# Approximate values from a learned model for known or invented materials

| Formula | Space group | Method | Result |
|---|---|---|---|
| orthorhombic RbPrPuO$_4$ | Pmna | ML-r2SCAN shifted to the HSE06 gap | energy at which direct absorption first reaches 1 per micrometre 3.37 eV |
| triclinic Mn$_2$Ru | P$\bar{1}$ | ML-r2SCAN | 33 component of the elastic stiffness tensor in Voigt notation 259 GPa |
| orthorhombic CoSbTe | Pmn2$_1$ | ML-r2SCAN | Drude plasma energy (maximum over directions) 2.23 eV |
| monoclinic Zr$_3$NiFe$_2$Sc$_2$Mo$_4$O$_{16}$ | P2/m | ML-r2SCAN+U | maximum local magnetic moment 3.39 μB |